Mg2Bi2O2S3 [C2/m], (001) surface, from the bulk band edges | ML-HSE06 | ionization energy: 5.37 eV
Hf in Ag at 600 K | ML-r2SCAN | free energy of segregation to grain boundaries: -0.09 eV
NaMg2NiPt [Pnma], (101) surface | ML-r2SCAN+rVV10 | work function: 2.98 eV
TiS<sub>2</sub>/single-layer PdSe<sub>2</sub> contact | ML-r2SCAN+rVV10 with HSE06 band edges (remark: this method failed a lab check) | electron barrier: 1.77 eV